Sb in the Ni matrix (T = 700 K) was studied in ML-DFT (r2SCAN), where its ΔG_seg (bulk → GB) equals -0.73 eV.
Pd in Au at 400 K was studied in ML-DFT (r2SCAN), where its ΔG_seg (bulk → GB) equals -0.05 eV.
Within ML-DFT (r2SCAN), Cd in the Ti matrix (T = 450 K) is found to have a ΔG_seg (bulk → GB) of -0.26 eV.
Zr in the Pt matrix (T = 750 K) was studied in ML-DFT (r2SCAN), where its ΔG_seg (bulk → GB) equals -0.16 eV.
Ir in Ni at 400 K was studied in ML-DFT (r2SCAN), where its ΔG_seg (bulk → GB) equals -0.23 eV.
Li in the Cu matrix (T = 850 K) was studied in ML-DFT (r2SCAN), where its ΔG_seg (bulk → GB) equals -0.23 eV.
Ca in hcp Co at 600 K was studied in ML-DFT (r2SCAN), where its ΔG_seg (bulk → GB) equals -1.37 eV.
Ba in the W matrix (T = 700 K) was studied in ML-DFT (r2SCAN), where its ΔG_seg (bulk → GB) equals -3.07 eV.
W in Al at 800 K was studied in ML-DFT (r2SCAN), where its ΔG_seg (bulk → GB) equals -0.35 eV.
Within ML-DFT (r2SCAN), Ba in the Mo matrix (T = 900 K) is found to have a ΔG_seg (bulk → GB) of -2.49 eV.
Within ML-DFT (r2SCAN), La in Ag at 600 K is found to have a ΔG_seg (bulk → GB) of -0.93 eV.
Within ML-DFT (r2SCAN), Ta in the Al matrix (T = 500 K) is found to have a ΔG_seg (bulk → GB) of -0.32 eV.
I in the Ni matrix (T = 600 K) was studied in ML-DFT (r2SCAN), where its ΔG_seg (bulk → GB) equals -1.33 eV.
O in the Ta matrix (T = 450 K) was studied in ML-DFT (r2SCAN), where its ΔG_seg (bulk → GB) equals -1.41 eV.
Cl in Al at 450 K was studied in ML-DFT (r2SCAN), where its ΔG_seg (bulk → GB) equals -1.41 eV.
Within ML-DFT (r2SCAN), Zr in Al at 800 K is found to have a ΔG_seg (bulk → GB) of -0.43 eV.